A fitted model's guesses for known or invented materials (not simulated directly).

ML-r²SCAN predicts that monoclinic BiInSeS2 (P21/m) (calculated at 300 K) has a lattice thermal conductivity κ_pure of isotopically pure material of 1.10 W m⁻¹ K⁻¹.

ML-r2SCAN+rVV10 gives monoclinic RaLa2GeSe2S2 (C2) (calculated at 300 K) a lattice thermal conductivity κ_pure of isotopically pure material of 1.60 W m⁻¹ K⁻¹.